{"compound": "4H SiC(10-10) with an ε-GaSe(0001) overlayer, coincidence cell 2", "method": "ML-r²SCAN+rVV10 with HSE06 band edges", "valence offset (film less substrate) [eV]": 0.58}
{"compound": "GaNbO3", "space_group": "R-3", "method": "ML-r²SCAN", "remark": "without LO-TO splitting", "highest zone-center phonon [cm⁻¹]": 735}
{"compound": "Ga(010)–SnO2-terminated BaSnO₃(001) (cubic perovskite type) interface", "method": "ML-r²SCAN+rVV10", "remark": "this method failed a lab check", "work of separation [J/m²]": 1.51}
{"compound": "(010)-oriented NbGaGe surface", "space_group": "Cmcm", "method": "ML-r²SCAN", "adsorption energy of CO by r2SCAN [eV]": -1.13}
{"compound": "InGaAs (In fraction 0.3125)–InGaP (In fraction 0.0625) heterointerface (substrate: GaAs(001))", "method": "ML-HSE06 + spin-orbit coupling", "remark": "this method failed a lab check", "hole barrier from the first layer into the second [eV]": 0.43}
{"compound": "film of IrTe₂ on AlN(0001)", "method": "ML-r²SCAN", "interface energy [J/m²]": 2.01}
{"compound": "InGaP (In fraction 0.3125)–In₀.₃₇₅Ga₀.₆₂₅As₀.₉₃₇₅P₀.₀₆₂₅ heterointerface (substrate: InP(001))", "method": "ML-HSE06 + spin-orbit coupling", "remark": "this method failed a lab check", "electron barrier from the first layer into the second [eV]": -0.48}
{"compound": "(011)-oriented CsMnAs surface", "space_group": "P2₁2₁2", "method": "ML-r²SCAN+rVV10", "surface energy [J/m²]": 0.46}
{"compound": "Sr", "space_group": "P6₃/mmc", "system": "In in dilute solid solution", "method": "ML-r²SCAN", "heat of solution from its element [eV]": -0.67}
{"compound": "LiBaTlTe3", "space_group": "Cmcm", "method": "ML-r²SCAN", "electronic permittivity by r2SCAN": 8.9}
{"compound": "film of hexagonal NbSe₂(0001) on rhombohedral ScAlCO(11-20)", "method": "ML-r²SCAN+rVV10 with HSE06 band edges", "remark": "this method failed a lab check", "electron barrier [eV]": 0.96}
{"compound": "TiN(001)–ZrO₂(−111) (baddeleyite structure) interface", "method": "ML-r²SCAN+rVV10", "remark": "this method failed a lab check", "work of separation [J/m²]": 1.24}